ScB2 in contact with ZnO(10-10)
functional: ML-DFT (r2SCAN)
interfacial energy γ: -1.93 J/m2

ZnBeTe2(113) slab (P-4m2)
functional: ML-r2SCAN+rVV10
E_vac − E_VBM: 5.46 eV

ScRu4Al (F-43m)
functional: ML-DFT (r2SCAN)
elastic shear modulus: 40.2 GPa

Mg3NiZn2 (P-3m1)
functional: ML-r2SCAN+rVV10
elastic shear modulus: 37.3 GPa